Machine-learning estimates, not calculations

| formula | symmetry | case | method | remark | result |
|---|---|---|---|---|---|
| α-quartz SiO2 | P3221 | Ca on Si's site next to a vacancy of Si | ML-predicted DFT-HSE06 | shallow levels aren't counted | E_CBM - E(0/−) 4.83 eV |
| 4H-SiC | - | C–Br defect pair (C(i)–Br(Si)) | surrogate DFT-HSE06 | - | association energy (energy released on pairing) for Br(Si)^• + C(i)^× -> (Br(Si)–C(i))^• 2.72 eV |
| monoclinic ZrO2 | P21/c | O–S defect pair (O(i)–S(O)) | ML-predicted DFT-HSE06 | shallow levels aren't counted | E(2+/0) - E_VBM 2.54 eV |
| wurtzite AlN | P63mc | Ti on Al's site next to interstitial Li | ML-DFT-HSE06 | shallow levels aren't counted | E_CBM - E(0/−) 0.08 eV |
| bromellite (BeO) | - | Li–B defect pair (Li(i)–B(Be)) | ML-DFT-HSE06 | shallow levels aren't counted | E(2−/3−) - E_VBM 8.27 eV |
| monoclinic Ga2O3 | - | Cr–S defect pair (Cr(i)–S(O)) | surrogate DFT-HSE06 | - | association energy (energy released on pairing) for S(O)^× + Cr(i)^• -> (S(O)–Cr(i))^• 0.02 eV |
| diamond cubic Si | Fd-3m | As on Si's site next to interstitial vanadium (V, which isn't a vacancy) | ML-DFT-HSE06 | shallow levels aren't counted | E(+/0) - E_VBM 0.82 eV |
| GaN | - | Ta–As defect pair (Ta(Ga)–As(N)) | estimated DFT-HSE06 | shallow levels aren't counted | E(+/0) - E_VBM 2.82 eV |
| o-HfO2 | Pca21 | Sn–La defect pair (Sn(Hf)–La(Hf)) | estimated DFT-HSE06 | - | association energy (energy released on pairing) for neutral defects 0.25 eV |
| zinc-blende GaAs | - | Ag on Ga's site next to Br on As's site | ML-estimated DFT-HSE06 | - | association energy (energy released on pairing) for Ag(Ga)′′ + Br(As)^•• -> (Ag(Ga)–Br(As))^× 1.66 eV |
| CdTe | - | Co–vacancy defect pair (Co(i)–V(Cd)) | surrogate DFT-HSE06 | - | association energy (energy released on pairing) for V(Cd)^× + Co(i)^• -> (V(Cd)–Co(i))^• 0.75 eV |
| cubic diamond (C) | - | O–Ge defect pair (O(i)–Ge(C)) | ML-estimated DFT-HSE06 | shallow levels aren't counted | E(+/0) - E_VBM 0.24 eV |
| zinc-blende ZnS | - | Fe–Be defect pair (Fe(i)–Be(Zn)) | ML-DFT-HSE06 | shallow levels aren't counted | E(+/0) - E_VBM 2.23 eV |
| fluorite CaF2 | - | Cu–S defect pair (Cu(i)–S(F)) | ML-predicted DFT-HSE06 | shallow levels aren't counted | E(6+/5+) - E_VBM 0.33 eV |
| HfZrO4 | Pc | Co–Ta defect pair (Co(i)–Ta(Hf)), ordered alloy | ML-estimated DFT-HSE06 | - | association energy (energy released on pairing) for Ta(Hf)^× + Co(i)^× -> (Ta(Hf)–Co(i))^× 0.46 eV |
| diamond-cubic Ge | Fd-3m | Bi on Ge's site next to Zn on Ge's site | ML-predicted DFT-HSE06 | - | association energy (energy released on pairing) for Bi(Ge)^• + Zn(Ge)′′ -> (Bi(Ge)–Zn(Ge))′ 0.8 eV |
| α-Al2O3 | R-3c | Zn–Ta defect pair (Zn(Al)–Ta(Al)) | surrogate DFT-HSE06 | shallow levels aren't counted | E(2+/+) - E_VBM 0.09 eV |
| A-type La2O3 | - | Si–C defect pair (Si(La)–C(O)) | ML-predicted DFT-HSE06 | - | association energy (energy released on pairing) for E_F = E_v + E_g/2 1.66 eV |
| Y3Al5O12 | Ia-3d | diffusion of interstitial S, garnet, neutral | ML-predicted DFT-r2SCAN | - | migration barrier 0.64 eV |
| zinc-blende GaSb | F-43m | Ga on Sb's site next to I on Sb's site | ML-DFT-HSE06 | - | association energy (energy released on pairing) for Ga(Sb)′′ + I(Sb)^•• -> (Ga(Sb)–I(Sb))^× 0.88 eV |
| HfSiO4 | I41/amd | Se migration by the interstitial mechanism, zircon-type, charge 0 | ML-DFT-HSE06 | - | migration barrier 0.39 eV |
| cubic In2O3 | - | Ca–Al defect pair (Ca(In)–Al(In)) | ML-predicted DFT-HSE06 | - | association energy (energy released on pairing) for neutral defects 0.44 eV |
| GaP | - | diffusion of interstitial Be, +2 charge state | surrogate DFT-r2SCAN | - | migration barrier 0.73 eV |
| ceria (CeO2) | Fm-3m | Nb on Ce's site next to Ti on Ce's site | estimated DFT-HSE06 | shallow levels aren't counted | E(+/0) - E_VBM 3.1 eV |